Neural-network predictions

Formula  Space group  Functional  Remark  Maximum zone-center phonon frequency (no LO-TO splitting) [cm^-1]
Ge1 Mg1 N2  I-42d  ML-r2SCAN  without LO-TO splitting  745
Ba3Sr9Al16S36  P-1  ML-r2SCAN  without LO-TO splitting  540
Ba2 O21 Ta6 Te2  C2/m  ML-r2SCAN  without LO-TO splitting  968
Sr3AlRhO6  R3  ML-r2SCAN  without LO-TO splitting  667
MnZn2P2  P-3m1  ML-r2SCAN+rVV10  without LO-TO splitting  312
Ba2 I6 O2 Se1 Sr4  P-1  ML-HSEsol  without LO-TO splitting  430
Ca3 Fe1 O12 Sc1 Si3  Ia-3  ML-r2SCAN+U  without LO-TO splitting  1003
Ag5 S6 Sc1 Sr2  C2/m  ML-r2SCAN  without LO-TO splitting  339